Estimated by a model fitted to DFT

Compound; Theory; Work of separation per unit area [J m-2]
P21/c Pt5Se4(001) on P63/mmc Ti2GaC(0001); ML-r²SCAN+rVV10; 3.63